Surrogate-model predictions

compound & functional & remark & work of separation [J m⁻²] \\
\hline
film of NiAl(110) on AlF$_{3}$(10−10) & ML-r2SCAN+rVV10 & this method failed a lab check: a work of adhesion's change between two substrates & 0.26 \\
orthorhombic BaPdS$_{2}$(110)/trigonal CaMg$_{2}$As$_{2}$(10-11) interface & ML-r2SCAN+rVV10 & - & 0.62 \\
cubic Pb(111)/cubic Na(110) interface & ML-r2SCAN+rVV10 & - & 0.8 \\
cubic LaSb(100)/trigonal NiTe$_{2}$(0001) interface & ML-r2SCAN+rVV10 & - & 0.79 \\
cubic VN(100)/cubic LaSb(100) interface & ML-r2SCAN+rVV10 & - & 1.12 \\
Cmcm CaAg(001) on Pm-3m KTaO3(110) & ML-r2SCAN+rVV10 & this method failed a lab check: work of separation & 1.57 \\
cubic SrMg(100)/orthorhombic Pb$_{2}$OClF(010) interface & ML-r2SCAN+rVV10 & this method failed a lab check: work of separation & 0.75 \\
rhombohedral Pd$_{20}$Te$_{7}$(01-12)/monoclinic AlNbO$_{4}$(001) interface & ML-r2SCAN+rVV10 & this method failed a lab check: work of separation & 0.59 \\
rhombohedral PtCoO$_{2}$(0001)/cubic Pd(100) interface & ML-r2SCAN+rVV10 & - & 4.85 \\
orthorhombic Y$_{4}$C$_{5}$(100)/cubic Li(100) interface & ML-r2SCAN+rVV10 & - & 1.41 \\
hexagonal NiAs(10-10)/cubic InTe(110) interface & ML-r2SCAN+rVV10 & - & 0.81 \\
trigonal Sm$_{2}$O$_{2}$Se(01-11)/orthorhombic GeSe(100) interface & ML-r2SCAN+rVV10 & - & 0.34 \\
Fm-3m ThP(100) on Pnma Pt2Ge3(100) & ML-r2SCAN+rVV10 & - & 2.13 \\
rhombohedral Ni$_{3}$Se$_{2}$(11-20)/tetragonal GeO$_{2}$(110) interface & ML-r2SCAN+rVV10 & this method failed a lab check: work of separation & 1.52 \\
Os(0001) on NbN(001) (rock salt structure) & ML-r2SCAN+rVV10 & this method has passed no lab check, and failed one on pairs that react & 3.81 \\
cubic ScAl$_{3}$(110)/cubic CuAu$_{3}$(100) interface & ML-r2SCAN+rVV10 & - & 3.15 \\